{"formula": "Mg(NH2)F", "sg": "Pmm2", "xc": "ML-r2SCAN", "directionally averaged lattice thermal conductivity κl at 300 K for a monoisotopic composition (Peierls–Boltzmann equation, r2SCAN) [W/m-K]": 10.7}
{"formula": "Hf5N2", "sg": "C2/m", "xc": "ML-r2SCAN", "bulk resistivity at room temperature [micro-ohm cm]": 83}
{"formula": "SrCaSbF (100)", "sg": "P4/nmm", "case": "from the bulk band edges", "xc": "ML-HSE06", "VBM depth below vacuum [eV]": 3.44}
{"formula": "Ti6RhPb", "sg": "Pm-3", "xc": "ML-r2SCAN", "compression modulus [GPa]": 130}
{"formula": "ordered Sc0.5Ga0.5N", "sg": "Pna21", "case": "T = 300 K", "xc": "ML-r2SCAN", "kL (no isotope scattering) [W/m-K]": 34}
{"formula": "1L WSSe (Se side down)/Ru(0001) interface", "xc": "ML-r2SCAN+rVV10", "work of adhesion W_adh for rigid separation [J/m²]": 1.27}
{"formula": "BaPt3BSb", "sg": "C2221", "xc": "ML-r2SCAN", "ΔEf [eV atom⁻¹]": -0.68}
{"formula": "bilayer PtO", "xc": "ML-r2SCAN+rVV10", "remark": "this method failed a lab check", "interfacial work of separation [J/m²]": 0.528}
{"formula": "Au(111) in contact with Ti2N(110) (anti-rutile structure)", "xc": "ML-r2SCAN+rVV10", "remark": "this method failed a lab check", "ideal work of separation (W_sep) [J/m²]": 3.36}
{"formula": "Li29CuZnO(ZrN2)15(NH2)", "sg": "P1", "xc": "ML-r2SCAN+rVV10", "G [GPa]": 97}
{"formula": "Ba7In3O2", "sg": "I4/mmm", "xc": "ML-r2SCAN", "compression modulus [GPa]": 29.5}
{"formula": "a-Nb2Hf2O9/4H-SiC stack", "xc": "ML-r2SCAN with hybrid band edges", "remark": "a learned potential made the glass; this method failed a lab check", "conduction-edge offset (barrier for electrons) [eV]": 0.00}